Surrogate-model predictions

We ran ML-predicted DFT-r2SCAN on Mn_{i} migration in monoclinic O2Zr [#14] (monoclinic, neutral) and found that its migration barrier is 2.57 eV.
We ran estimated DFT-r2SCAN on Si_{i} migration in cubic CdTe [#216] (zinc-blende, neutral) and found that its migration barrier is 0.5 eV.
When Fe_{i} migration in rhombohedral AlLaO3 [#167] (rhombohedral, +3 charge state) is calculated with estimated DFT-r2SCAN, the migration barrier is 1.9 eV.
When Ca migration by the interstitial mechanism in SiC [F-43m] (3C, charge +2) is calculated with ML-DFT-r2SCAN, the migration barrier is 2.25 eV.
We ran estimated DFT-r2SCAN on Pd_{i} migration in trigonal GeO2 [#152] (α-quartz, +3 charge state) and found that its migration barrier is 0.73 eV.
When As_{i} migration in orthorhombic HfO2 [#29] (polar orthorhombic, +1 charge state) is calculated with ML-DFT-HSE06, the migration barrier is 1.27 eV.